Output of a DFT surrogate for known or invented materials

ML-r²SCAN+rVV10 predicts that Pb3Sb8 (space group Cm) has a ħω_p of 2.04 eV.

ML-r2SCAN gives Fe$_{3}$Be (space group Fm$\bar{3}$m) a ħω_p of 6.65 eV.

ML-r2SCAN gives Ba$_{2}$Pt$_{6}$AuAs (space group C2/m) a ħω_p of 2.77 eV.

ML-r2SCAN gives Lu$_{5}$In$_{3}$ (space group P6$_{3}$/mcm) a ħω_p of 2.04 eV.